A machine-learned model estimated all of the following values to approximate the stated functional; they are not calculations or measurements. Some random noise has been added.

Going by ML-predicted HSE06, the neutral-pair binding energy for one F atom in an interstitial position taken up by the Mo vacancy in bulk 2H-MoS2 should be about 1.3 eV.
Method: ML-predicted r2SCAN+rVV10; property: work of adhesion (energy per area to part the interface into relaxed surfaces, leaving the impurity where the energy is lower); structure: the Cd(0001)/TiO2-ended cubic perovskite-type BaTiO3(001) interface after the addition of 2.1 atoms of C per square nanometre (remark: this method failed a lab check: a work of adhesion's change between two substrates); value: 0.72 J/m².
Here the pair stabilization energy (energy saved by combining two neutral defects into a neutral complex) for an extra Li atom between lattice sites and a single H atom replacing Si on neighbouring sites in Si (Fd-3m) is given by ML-predicted HSE06 as 2.0 eV.
Estimated overall cluster binding energy (all species neutral, positive when more stable than the fully separated parts) for the AsBe3V complex in silicon (ML-predicted HSE06): about 6.6 eV.
Within the ML-predicted HSE06 approximation, the neutral-pair binding energy for Si containing the Nb interstitial and Mo occupying one Si site as nearest neighbours takes the value 2.62 eV.
ML-predicted r2SCAN+rVV10 puts the relaxed separation work for the Ni(111)/ZrO2(100) (polar orthorhombic hafnia structure) boundary decorated with 1.0e15 S atoms per square centimetre (remark: this method failed a lab check: a work of adhesion's change between two substrates) at 0.5 J/m2.
According to ML-predicted r2SCAN+rVV10, the relaxed work of adhesion for Sr(001) on Ti-ended Ti5Si3(0001) (Mn5Si3 structure) with F at 7.7 atoms per nm² between them (remark: this method has passed no lab check, and failed one on pairs that react) equals about 1.4 J/m2.
